Estimates, from a fitted model

ML-estimated volume per atom [Å³]
Ga2H8AuN4ClO2 | 10.94
LiMnSe2O6 | 13.33
SmRhS3 | 18.50
BaMnMoS4 | 22.8
FeSAg2H6OF2 | 11.10
Rb2C4PtO4 | 18.84
GdTlS2 | 26.2
RbNaMg2Si4Cl2O10 | 14.70
Li4Zn4SbP3 | 17.18
Nb2VScPd2 | 16.68
CdSeF | 19.62
Cs11Rb6Br29 | 40.9
LuInIr | 20.3
Gd6Si4S17 | 21.9
Sc0.9V0.1N0.86O0.14 | 11.51
ZrInPt | 19.25
Er4PtRh2Ge4 (C2/m) | 19.02
Ba3Sm2B4O12 | 13.73
PrPdGe | 21.3
La2Ce3Zn3O2F20 | 13.66
C18H12N6NiTe4 | 13.75
Na2GaAgN2 | 15.20
Cs6SI4 | 47.9
CsCuI3 | 39.7
K10ZrPt2 | 55.5
Ho0.288Er0.672S | 20.3
C20H19ClN5 | 10.08
NiMgGa2 | 15.33
Cs2TlSbF6 | 22.7
Rb3GdAs2S8 | 28.9
Tl4Ag2HgGe2S8 | 24.7
H10O2IN2Br3 | 13.85